Predictions of a model fitted to DFT for known or invented materials (not first-principles results):

ML-r²SCAN+U predicts that orthorhombic CoRh2F11 [Iba2] has an elastic stiffness constant C33 of 61 GPa. ML-r²SCAN+rVV10 and r²SCAN gives argyrodite (Ag8GeS6) an elastic stiffness constant C33 of 79 GPa.